Machine-learning estimates, not calculations

According to ML-estimated HSE06, Ge atom at an interstitial site carrying total charge 0 in Y3Al5O12 (garnet) has a migration energy of 0.6 eV. According to ML-HSE06, a nearest-neighbor pair of phosphorus substituting for oxygen and lithium at an aluminum site in α-Al2O3 has a complex binding energy, Li_Al(-2) + P_O(+1) → Li_Al–P_O(-1) of 1.5 eV. At the surrogate HSE06 level, Pt at a site normally held by C paired with a single B atom replacing C at nearest-neighbour distance in 3C-SiC (remark: shallow levels aren't counted) shows a 0/-1 level, VBM-referenced of 1.75 eV. At the estimated HSE06 level, Si at a site normally held by O immediately neighbouring a single La atom replacing Ga in InGaZnO4 [P2/m] (an ordered alloy) shows a fixed-charge binding energy for La_Ga(0) + Si_O(+2) → La_Ga–Si_O(+2) of 0.79 eV. According to ML-predicted HSE06, the 1NN complex of Ga at an interstitial site with Ge occupying one Ga site in beta-Ga2O3 has a binding energy, neutral complex from neutral partners of 0.22 eV. According to surrogate HSE06, B on Si's site next to Re on Si's site in diamond cubic Si [Fd-3m] (remark: shallow levels aren't counted) has a ε(+1/0) above the valence band maximum of 0.87 eV. According to ML-HSE06, an empty N lattice site immediately neighbouring an extra Co atom between lattice sites in wurtzite AlN (remark: shallow levels aren't counted) has a E_C − ε(-1/-2) of 0.45 eV. According to estimated HSE06, one N atom in place of a host O atom as a nearest neighbour of the I-on-O substitution in wurtzite ZnO (remark: shallow levels aren't counted) has a transition level for +2/+1 relative to the VBM of 0.47 eV. At the ML-predicted HSE06 level, Se on O's site next to interstitial C in rutile SnO2 [P42/mnm] (remark: shallow levels aren't counted) shows a +2/0 level relative to the VBM of 2.53 eV. At the ML-estimated HSE06 level, a complex of substitutional C on the In site and a single Nb atom replacing In at nearest-neighbour separation in bixbyite In2O3 shows a pair binding energy at total charge +3 of 0.26 eV. At the surrogate HSE06 level, the C_i-H_i complex in orthorhombic Si2N2O shows a binding energy for C_i(-2) + H_i(-1) → C_i–H_i(-3) of -0.49 eV. At the ML-predicted HSE06 level, boron on the zirconium site next to a Sc_Zr substitution in monoclinic ZrO2 [P21/c] shows a binding energy (attraction positive) for B_Zr(+1) + Sc_Zr(0) → B_Zr–Sc_Zr(+1) of 1.13 eV. According to ML-HSE06, S on O's site next to interstitial C in monoclinic HfO2 (remark: shallow levels aren't counted) has an energy of the +2/0 transition above the valence band top of 2.97 eV. According to surrogate r2SCAN, the interstitial Mo atom, q = +6 in hafnon, HfSiO4 has a migration enthalpy of 1.38 eV. At the ML-predicted HSE06 level, Mg at a site normally held by Si directly beside the Si vacancy in alpha-quartz SiO2 [P3221] shows a charge-conserving binding energy for Mg_Si(-1) + v_Si(0) → Mg_Si–v_Si(-1) of 2.79 eV. According to ML-estimated hybrid DFT (HSE06), interstitial H next to interstitial vanadium (V, which isn't a vacancy) in rutile GeO2 [P42/mnm] (remark: shallow levels aren't counted) has a trap depth E<sub>c</sub> − E<sub>t</sub> (+/0) of 0.28 eV.